Values estimated by a neural network

When PCl₃ in No. 62 is calculated with ML-r2SCAN+rVV10, the m*_h,∥c is 4.4 m_e.
When KMnCl₃ in No. 185 is calculated with ML-r2SCAN+U+rVV10, the m*_h,∥c is 8.5 m_e.
We ran ML-r2SCAN+rVV10 on Ba₂LaInS₅ in No. 36 and found that its m*_h,∥c is 2.80 m_e.
When CsAuBr₂Cl in No. 139 is calculated with ML-r2SCAN+rVV10, the m*_h,∥c is 1.14 m_e.